ML-r2SCAN predicts that a crystalline MoNbN₂ gate electrode on zirconia (remark: a learned potential made the glass) has a work of separation W_sep without relaxation of 2.32 J/m2. ML-r2SCAN predicts that a W₃Au gate electrode on alumina, with 7 interfacial O atoms per nm² (remark: a learned potential made the glass) has a work of separation W_sep without relaxation of 1.88 J/m2. ML-r2SCAN gives a crystalline MoZn gate electrode on hafnium oxide, with 7 interfacial O atoms per nm² (remark: a learned potential made the glass) a work of separation W_sep without relaxation of 2.68 J/m2. ML-r2SCAN gives a Zn₃Ta gate electrode on alumina (remark: a learned potential made the glass) a work of separation W_sep without relaxation of 0.92 J/m2.